Estimated by a model fitted to DFT

diamond-cubic Ge in Fd-3m, P_Ge-Pd_Ge complex by ML-HSE06 (remark: shallow levels aren't counted) -> 0/-1 thermodynamic level below the CBM 0.34 eV
polar orthorhombic HfO2 in Pca21, Si_Hf-Ni_i complex by ML-HSE06 (remark: shallow levels aren't counted) -> depth of the +2/+1 level below the CBM 3.66 eV